Estimated by a model fitted to DFT

A nearest-neighbor Na_i–Zn_Si pair in Si was studied in ML-predicted HSE06 hybrid DFT, where its complex binding energy for neutral pair from neutral constituents (isolated defects minus complex) equals 1.58 eV.